Rough figures, taken from calculations and perturbed at random

compound, space group, case, theory, result
alpha-Al2O3, R-3c, defect pair of a substitutional Ge impurity at the Al site and a substitutional Ge impurity at the Al site, approximate HSE06, pairing energy for Ge_Al^• + Ge_Al^• → (Ge_Al-Ge_Al)^•• (positive = bound) -0.13 eV
ferroelectric orthorhombic HfO2, -, defect pair of a substitutional Sc impurity at the Hf site and a substitutional Sc impurity at the Hf site, approximate HSE06, pairing energy for Sc_Hf′ + Sc_Hf′ → (Sc_Hf-Sc_Hf)′′ (positive = bound) -0.15 eV